Learned estimates of DFT results for possibly hypothetical materials (not calculations).

- lithium neptunium chloride LiNpCl5 [C2/c, No. 15]: ML-r²SCAN+rVV10 hole density of states mass 11.7 m_e
- Ir7Cu2 [P-3m1]: ML-r²SCAN permittivity at 633 nm (ε1) -25.1